Surrogate-model predictions

We ran ML-HSE06 on the Al_Si substitutional defect with Zn occupying one C site as its nearest neighbour in 4H-SiC and found that its binding energy for Al_Si(0) + Zn_C(+1) → Al_Si–Zn_C(+1) is 1.55 eV. When the Li_Hf-Na_Hf complex in HfO2 (space group Pca21) is calculated with ML-predicted HSE06, the binding energy (positive if they attract) (Li_Hf(-1) + Na_Hf(-3) → Li_Hf–Na_Hf(-4)) is 0.5 eV. When Be on Si's site next to Be on Si's site in ZrSiO4 (space group I41/amd) is calculated with ML-estimated HSE06, the binding energy with pair and constituents neutral is 1.67 eV. When Zr occupying one In site and Ca substituting for In side by side in InGaZnO4 (space group P2/m) (an ordered alloy) is calculated with surrogate HSE06, the binding energy (positive if they attract) (Fermi level at the valence band's top) is 0.06 eV. We ran ML-estimated HSE06 on substitutional F on the O site next to interstitial Mn in β-Ga2O3 and found that its neutral complex dissociation energy is 0.08 eV. When one Mo atom in place of a host In atom paired with Mo substituting for In at nearest-neighbour distance in bixbyite In2O3 is calculated with estimated HSE06, the association energy for Mo_In(+1) + Mo_In(+2) → Mo_In–Mo_In(+3) is -0.38 eV. When vacancy-assisted C on P sites (with V_P) in charge state 0 in InP (space group F-43m) (zinc-blende) is calculated with ML-r2SCAN, the rate-limiting migration barrier is 2.24 eV. We ran surrogate HSE06 on the In_Si-Mg_Si pair in beta-Si3N4 (space group P63/m) and found that its energy lowering upon pairing, In_Si(0) + Mg_Si(0) → In_Si–Mg_Si(0) is 0.72 eV. When Mo on Be's site next to Na on Be's site in wurtzite BeO is calculated with ML-estimated HSE06 (remark: shallow levels aren't counted), the ε(-2/-3) above the valence band maximum is 8.83 eV. We ran ML-estimated HSE06 on a complex of a La_Cd substitution and a Sn_Cd substitution in zinc-blende CdTe (space group F-43m) and found that its binding energy (positive if they attract) (Fermi level at mid-gap) is -0.17 eV. We ran ML-estimated r2SCAN on Ca_Co–V_Co pair in hcp Co and found that its kinetic barrier to long-range diffusion is 1.35 eV. When Sr on Al's site next to interstitial Li in wurtzite AlN (space group P63mc) is calculated with ML-estimated HSE06 (remark: shallow levels aren't counted), the +1/0 charge-state transition energy above the VBM is 0.82 eV. When interstitial Se diffusion in Y3Al5O12 (space group Ia-3d) (garnet, charge -2) is calculated with estimated r2SCAN, the migration barrier is 1.14 eV. When the nearest-neighbour configuration of the P-on-Si substitution and Mn at a site normally held by Hf in hafnon, HfSiO4 is calculated with ML-estimated HSE06, the pair binding energy for a Fermi level at the valence band's top is -0.93 eV. When F substituting for P directly beside the Zn-on-Ga substitution in zinc-blende GaP is calculated with ML-HSE06, the binding energy (positive if they attract) (Fermi level at the valence band's top) is 1.29 eV. When lithium in place of one gallium atom paired with an oxygen interstitial in wurtzite GaN is calculated with estimated HSE06, the fixed-charge binding energy (q = -2) is 0.77 eV. We ran ML-estimated HSE06 on the 1NN complex of the C-on-O substitution with a single Lu atom replacing Al in θ-Al2O3 (remark: shallow levels aren't counted) and found that its energy of the +1/0 transition above the valence band top is 2.61 eV. When a nearest-neighbor pair of an O atom at an interstitial site and interstitial F in ZnTe (space group F-43m) is calculated with ML-HSE06, the neutral-state association energy is 0.51 eV. When a complex of Al on the Zr site and an extra, interstitial Cu atom in Hf0.5Zr0.5O2 in hafnia's polar orthorhombic form, with Hf and Zr in alternate (001) planes is calculated with ML-HSE06, the charge-neutral pair binding energy is 4.82 eV. When the nearest-neighbour pair of Sb at a site normally held by W and Mg at a site normally held by W in bulk 2H-WS2 is calculated with estimated HSE06 (remark: shallow levels aren't counted), the position of the -3/-4 level above the VBM is 1.36 eV. We ran estimated HSE06 on Mg on W's site next to Si on Se's site in 2H-WSe2 (remark: shallow levels aren't counted) and found that its location of ε(+1/0) above the valence band edge is 0.15 eV. We ran estimated r2SCAN on interstitially diffusing S in charge state 0 in ZnSe (space group F-43m) (zinc-blende) and found that its migration barrier is 0.66 eV. When C in interstitial configuration in the 0 charge state in Si2N2O (space group Cmc21) (orthorhombic) is calculated with ML-HSE06, the migration barrier is 1.25 eV. We ran surrogate HSE06 on the first-neighbour pair formed by the N_i defect and B occupying one La site in rhombohedral LaAlO3 (space group R-3c) (remark: shallow levels aren't counted) and found that its E_C − ε(+1/0) is 2.86 eV. When Ge on Mo's site next to interstitial Cl in molybdenite (MoS2) (space group P63/mmc) is calculated with ML-estimated HSE06, the energy lowering upon pairing, Ge_Mo(-1) + Cl_i(+1) → Ge_Mo–Cl_i(0) is 1.01 eV. We ran estimated HSE06 on an iron interstitial beside a silver atom occupying a silicon site in diamond cubic Si (space group Fd-3m) and found that its binding energy, neutral complex from neutral partners is 1.07 eV. We ran ML-estimated HSE06 on Pd migration by the interstitial mechanism in Ge (space group Fd-3m) (diamond-cubic, charge +2) and found that its migration enthalpy is 0.49 eV. We ran ML-HSE06 on Re on the Si sublattice next to an extra H atom between lattice sites in alpha-quartz SiO2 (space group P3221) (remark: shallow levels aren't counted) and found that its thermodynamic -1/-2 level above the valence band is 7.58 eV. When the nearest-neighbour configuration of the F_O substitutional defect and substitutional C on the O site in B1 MgO is calculated with ML-estimated HSE06 (remark: shallow levels aren't counted), the (+2/+1) level measured from the valence band maximum is 1.89 eV. We ran estimated HSE06 on Ge substituting for Al paired with a Cl atom at an interstitial site in zinc-blende AlAs (remark: shallow levels aren't counted) and found that its ε(+2/0) − E_V is 0.78 eV. When a single Te atom replacing As as a nearest neighbour of the Si-on-Ga substitution in zinc-blende GaAs is calculated with ML-HSE06 (remark: shallow levels aren't counted), the thermodynamic +2/0 level above the valence band is 1.22 eV. When Fe on the Sn site paired with a Sn vacancy [-4] in SnO2 (space group P42/mnm) (rutile) is calculated with ML-r2SCAN, the migration barrier is 2.59 eV.